crystal	symmetry	system	functional	remark	result
Ba2Rh2GeSi	P4mm, no. 99	-	ML-r2SCAN	-	bulk modulus B_0 29.0 GPa
Sr3Ti2O7	Fmm2, no. 42	-	ML-r2SCAN	-	total (electronic + ionic) dielectric constant 59.5
CaPt2S3	P4_12_12, no. 92	P(S), in the growth that favours it most	ML-r²SCAN with HSE06 band edges	further charges may be stable	midgap formation energy 1.36 eV
Ba2ZrO4	I4/mmm, no. 139	Cs(Ba), in the growth that favours it most	ML-r²SCAN with HSE06 band edges	further charges may be stable	midgap formation energy -0.04 eV
Mg2PdFe8	P4/mmm, no. 123	-	ML-r2SCAN	-	intraband plasma frequency 4.85 eV
amorphous Ga86Y14 oxide	-	-	ML-HSE06	a learned potential made the glass	estimated energy gap including band tails 4.26 eV
DyPd2Si	Fm-3m, no. 225	(111)-oriented surface	ML-r2SCAN	-	E_vac − E_F 3.78 eV
HfVF6	Fm-3m, no. 225	(111)-oriented surface	ML-r2SCAN	-	ionization energy 4.54 eV
Ga0.5In0.5P/Ga0.1875In0.8125P heterojunction grown on InP(001)	-	-	ML-HSE06+SOC	this method failed a lab check	ΔE_v (In0.5Ga0.5P relative to In0.8125Ga0.1875P) 0.12 eV
amorphous Co46C49H5 (2.531 g/cm3)	-	-	ML-r²SCAN+rVV10	a learned potential made the glass	formation energy E_f 0.44 eV/atom
Ra2NiN2	I4/mmm, no. 139	Ni vacancy diffusion, ion charge: 2, path: the easiest	ML-r²SCAN on a learned potential's paths	-	migration energy ΔE_m 1.47 eV
LiGaBr4	P21/c	(010) surface	ML-r²SCAN+rVV10	-	surface energy σ 0.13 J m-2